Predictions of a model fitted to DFT for real and hypothetical materials

ML-HSE06 with spin–orbit coupling gives the Ga0.625In0.375As–In0.125Ga0.875P0.8125Sb0.1875 heterointerface on Al0.75Ga0.25As(001) (remark: this method failed a lab check) an electron barrier from the first layer into the second of 0.63 eV.